Surrogate-model predictions for real and hypothetical materials (not simulated directly)

ML-r²SCAN+rVV10 run on C8H24Ge2InP [P-1, no. 2] finished: average electron effective mass = 0.8 m_0
ML-r²SCAN+rVV10, from the Fermi surface run on Au2 Te1 Th2 [Pnma, no. 62] finished: mean plasma frequency = 2.2 eV
ML-r2SCAN run on strontium orthotitanate [Pbam, no. 55] finished: ΔHf = -3.2 eV/atom
ML-r²SCAN+rVV10 run on Bi2 Cu2 S1 [C2/m, no. 12] finished: estimated bandgap energy = 0.0 eV
ML-r²SCAN+rVV10 run on In2O3-ZnO-GeO2-WO3 glass (molar ratio 25.8:50.3:16.4:7.5) (remark: a learned potential made the glass) finished: material density = 6.2 g/cc
ML-PBEsol run on Li1 N1 O3 Sc3 [P21, no. 4] finished: room-temperature resistivity = 19 μΩ cm
ML-r2SCAN run on Cr6 Ge6 Zr1 [P6/mmm, no. 191] finished: modulus of elasticity in shear = 108 GPa
ML-r2SCAN run on Al6 C3 N2 [R-3m, no. 166], (10-14) surface finished: ionisation energy = 3.9 eV
ML-r2SCAN run on Np1 O6 Sr1 Zr1 [P-31c, no. 163] finished: estimated bandgap energy = 2.2 eV
ML-r²SCAN+rVV10 run on Au6 S3 Y2 Zr3 [C2/c, no. 15] finished: incompressibility = 118 GPa
ML-r2SCAN run on La2CuIn [P4/mmm], (001) surface finished: WF = 3.7 eV
ML-r2SCAN run on Te solute in Cu at 500 K finished: Gibbs energy of GB segregation = -1.0 eV
ML-r²SCAN+rVV10 run on Al2 As4 Hg1 Si1 [I-42m, no. 121] finished: modulus of elasticity in shear = 40 GPa
ML-r2SCAN run on Ag2 O4 Si1 Zn1 [I-4, no. 82] finished: modulus of elasticity in shear = 19 GPa
ML-r²SCAN+rVV10 run on Al1 In5 Li2 Se12 Sn1 [P-4, no. 81] finished: average electron effective mass = 0.24 m_0
ML-r2SCAN run on Ta2O5-SiO2-Sc2O3-Al2O3 glass (molar ratio 26:47.3:15.3:11.5) (remark: a learned potential made the glass) finished: estimated band gap including tail states = 3.9 eV